Estimated by a model fitted to DFT

[ML-predicted HSE06] HfO2 (Pca21), extra, interstitial oxygen atom beside phosphorus substituting for hafnium: binding energy (positive if they attract) (P_Hf(+1) + O_i(+1) → P_Hf–O_i(+2)) = 0.74 eV
[surrogate HSE06] 3C-SiC, substitutional Hf on the C site next to substitutional Au on the Si site (remark: shallow levels aren't counted): position of the 0/-1 level above the VBM = 1.68 eV